Estimates for ideal, clean interfaces

hexagonal BN(0001)/ZnGeP₂(110) by ML-r²SCAN+rVV10 -> work of separation 0.3 J/m2
Pt(111) on HfSi(210) (FeB structure) by ML-r²SCAN+rVV10 (remark: this method has passed no lab check, and failed one on pairs that react) -> work of separation 4.8 J/m2